Estimates, from a fitted model

# ML-estimated enthalpy of formation from the elements [eV/atom]; ML-estimated highest zone-centre phonon frequency [cm⁻¹]; ML-estimated linear thermal expansion coefficient [10⁻⁶/K]
Fe₃I₂O₂ [Pnma] -1.01 625 14.9
Fe₂Ca₂K₃F₁₃ -3.25 568 16.7
RbY4Al5O14 -3.61 802 7.9
PdAg₂Rb₂Br₈ -0.94 236 32.7
Sn₁₇I₁₂ -0.32 141 25.0
Ag1.96S0.94Te0.06 -0.12 289 21.7
DySe -2.08 180 13.2
NbNaC₃ -0.14 1256 12.2